Estimated by a model fitted to DFT

We ran ML-estimated r2SCAN+rVV10 on tetragonal ScPO4(100)/tetragonal CdGeAs2(101) and found that its separation work is 0.5 J/m^2. We ran ML-estimated r2SCAN+rVV10 on cubic ZrRh3(110)/tetragonal CuAlSe2(101) (remark: this method failed a lab check: work of separation) and found that its separation work is 2.4 J/m^2. When tetragonal TiH2(101)/orthorhombic AlGaN2(010) [wurtzite (10-10)] is calculated with ML-estimated r2SCAN+rVV10 (remark: this method failed a lab check: work of separation), the separation work is 2.4 J/m^2. We ran ML-estimated r2SCAN+rVV10 on P6/mmm ZrB2(11-20) on R-3m Bi2Se3(0001) (remark: this method failed a lab check: work of separation) and found that its separation work is 1.5 J/m^2. We ran ML-estimated r2SCAN+rVV10 on orthorhombic AlGaN2(100) [wurtzite (11-20)]/α-CdP2(100) and found that its separation work is 1 J/m^2. When cubic YPt3(110)/hexagonal WC(10-11) is calculated with ML-estimated r2SCAN+rVV10, the separation work is 4.3 J/m^2. When orthorhombic CaTi2O4(001)/tetragonal ZnF2(100) is calculated with ML-estimated r2SCAN+rVV10 (remark: this method failed a lab check: work of separation), the separation work is 2.3 J/m^2. When hexagonal WC(10-11)/orthorhombic Sr2Sn(100) is calculated with ML-estimated r2SCAN+rVV10 (remark: this method failed a lab check: work of separation), the separation work is 1.7 J/m^2.